Estimates, from a fitted model

For each compound: ML-estimated elastic constant C11 [GPa]; ML-estimated formation enthalpy per atom [eV/at.]; ML-estimated Debye temperature θ_D [K]; ML-estimated mean atomic volume [Å^3]; ML-estimated Young's modulus E [GPa]
YbNi<sub>3</sub> = 202, -0.33, 299, 13.77, 143
FeTe<sub>3</sub> [Pm-3m] = 116, -0.13, 229, 24.9, 88
Cu<sub>0.96</sub>Au<sub>0.04</sub> = 175, -0.01, 331, 11.99, 130
Hf<sub>0.87</sub>Y<sub>0.13</sub>O<sub>1.909</sub> = 380, -3.86, 456, 11.75, 236
Sr<sub>2</sub>Te<sub>6</sub>Rh<sub>7</sub> = 149, -0.59, 229, 21.0, 99
Pb2Tl0.9Na0.1CuO5.24 = 130, -0.95, 237, 14.50, 81
Y0.9Dy2.1Ni10Co3B2 [P6/mmm] = 248, -0.41, 389, 12.85, 192
Cr<sub>3</sub>SnCl<sub>11</sub> = 41.1, -1.32, 213, 23.9, 28.7